* LaBiO3 (space group R3c): ML-DFT (r2SCAN) size of hydrostatic d 35.8 pC/N
* Tm$_{2}$AlSiSe$_{4}$ (space group No. 4), neutral Se vacancy: ML-DFT (r2SCAN) (remark: 4f moments left out) change of the net moment by a vacancy 0.00 μB